ML estimates for possibly hypothetical materials.

| Formula | Functional | Remark | ρ [g/cc] |
|---|---|---|---|
| amorphous Al46Ge24Te30 | ML-r2SCAN+rVV10 | a learned potential made the glass | 4.49 |
| melt-quenched amorphous Ba34.5Sr15.5O50 | ML-r2SCAN+rVV10 | a learned potential made the glass | 5.20 |
| amorphous Si60Mg40 oxynitride with 41% N | ML-r2SCAN+rVV10 | a learned potential made the glass | 2.86 |
| melt-quenched amorphous Hf15.8Al14.6Zr10.1O31.6N28 | ML-r2SCAN+rVV10 | a learned potential made the glass | 6.79 |
| amorphous cobalt-tungsten-boron (64 at.% Co, 3 at.% W and 33 at.% B) | ML-r2SCAN meta-GGA | a learned potential made the glass | 8.57 |
| melt-quenched amorphous Ge21.4Al7.9Y6.4O64.3 | ML-r2SCAN+rVV10 | a learned potential made the glass | 4.28 |
| amorphous cobalt-tungsten-nickel-boron (67 at.% Co, 10 at.% W, 8 at.% Ni and 15 at.% B) | ML-r2SCAN meta-GGA | a learned potential made the glass | 10.16 |
| amorphous gallium-niobium-zirconium-antimony (34 at.% Ga, 33 at.% Nb, 12 at.% Zr and 21 at.% Sb) | ML-r2SCAN+rVV10 | a learned potential made the glass | 7.30 |
| amorphous Co81B15Ti4 | ML-r2SCAN meta-GGA | a learned potential made the glass | 8.32 |
| melt-quenched amorphous germanium-arsenic (84 at.% Ge and 16 at.% As) | ML-r2SCAN+rVV10 | a learned potential made the glass | 5.28 |
| melt-quenched amorphous Hf13.8Al12Zr9.5O64.7 | ML-r2SCAN+rVV10 | a learned potential made the glass | 6.60 |
| amorphous Si81B19 oxynitride with 42% N | ML-r2SCAN+rVV10 | a learned potential made the glass | 2.49 |
| amorphous Cu95Ni5 oxide | ML-r2SCAN+rVV10 | a learned potential made the glass | 5.70 |
| amorphous Bi59Al41 oxide | ML-r2SCAN+rVV10 | a learned potential made the glass | 6.88 |
| melt-quenched amorphous Zn36.3Zr12.8O29N21.9 | ML-r2SCAN+rVV10 | a learned potential made the glass | 5.51 |
| melt-quenched amorphous Ti17.8La9.8Hf7.3O65 | ML-r2SCAN+rVV10 | a learned potential made the glass | 5.87 |
| amorphous Fe53Co31Mg16 | ML-r2SCAN meta-GGA | a learned potential made the glass | 6.76 |
| melt-quenched amorphous germanium-tellurium-selenium (28 at.% Ge, 42 at.% Te and 30 at.% Se) | ML-r2SCAN+rVV10 | a learned potential made the glass | 4.91 |
| amorphous Ni47Mg29Ir24 oxynitride with 22% N | ML-r2SCAN+rVV10 | a learned potential made the glass | 6.62 |
| melt-quenched amorphous Y13.1Ta11.4Si9.1O66.4 | ML-r2SCAN+rVV10 | a learned potential made the glass | 5.63 |
| melt-quenched amorphous germanium-sulfur (55 at.% Ge and 45 at.% S) | ML-r2SCAN+rVV10 | a learned potential made the glass | 3.84 |
| amorphous Si44Al41Li15 oxide | ML-r2SCAN+rVV10 | a learned potential made the glass | 2.52 |
| melt-quenched amorphous Si21.7Ge10.3Hf1.3O66.7 | ML-r2SCAN+rVV10 | a learned potential made the glass | 2.89 |
| amorphous Ge14Sn11Te44Se31 | ML-r2SCAN+rVV10 | a learned potential made the glass | 5.20 |